Machine-learning estimates, not calculations

At the ML-predicted HSE06 level, a single Ga atom replacing B in the first coordination shell of the Cl_As substitutional defect in zinc-blende BAs (remark: shallow levels aren't counted) shows a +1/0 thermodynamic level below the CBM of 0.74 eV. At the ML-HSE06 level, Ba on Zr's site next to C on O's site in monoclinic ZrO2 (remark: shallow levels aren't counted) shows a transition level below conduction band (-1/-2) of 1.78 eV.